Predictions of a model fitted to DFT for possibly hypothetical materials (not first-principles results)

AgAlP2Se6 (space group C2, no. 5) by ML-r²SCAN+rVV10 and r²SCAN -> absolute infrared intensity of the most intense band 595 km/mol
BaMn2PtGa4 (space group R-3m) by ML-r2SCAN meta-GGA -> C_abs/V of a small sphere in water (400–700 nm) 19 μm²/μm³
SrRhPdGaSn (space group P4/nmm, no. 129) by ML-r2SCAN meta-GGA -> average interband ε₂ between 800 and 2500 nm 37
Ti2BaMnCo2 (space group Pmc21, no. 26) by ML-r²SCAN+rVV10 -> predicted Eg (with SOC) 0.0 eV